According to ML-DFT (r2SCAN), the (011) surface of Ti3Pd7 in Pmmm has a surface energy per unit area of 1.92 J/m².
According to ML-DFT (r2SCAN), a (211) slab of IrHg₃ in Pm-3m has a surface energy per unit area of 0.47 J/m².
At the ML-r2SCAN+rVV10 with HSE06 band edges level, Pnna BiTaO4(110) on R3m BaTiO3(11-20) shows a hole barrier from the film into the substrate of -0.12 eV.
At the ML-DFT (r2SCAN) level, a Cd₃Tl gate electrode on a-HfSiO₄ (remark: a learned potential made the glass) shows an unrelaxed work of separation of 0.25 J/m².
According to ML-DFT (r2SCAN), CrRu₄Pt₃ in I4/mmm has a bulk elastic modulus of 275 GPa.
According to ML-DFT (PBEsol), the (100) surface of PdN in Pnma has a workfunction of 5.06 eV.
At the ML model of the study of a defect (r2SCAN+rVV10, against HSE06's band edges) level, Clᵢ in Sb₄Se₃S₃ in Pmc2₁ (remark: further charges may be stable) shows a defect formation enthalpy at mid-gap E_F under the growth conditions most favourable to the defect of 1.07 eV.
At the ML-r2SCAN+rVV10 level, SiHf₄Se₈ in R-3m shows a predicted band gap of 0.00 eV.